{"compound": "a-ZrLaOxNy (Zr:La = 89:11, O:N = 27:73)", "method": "ML-r2SCAN+rVV10", "remark": "a learned potential made the glass", "mass density [g/cc]": 5.63}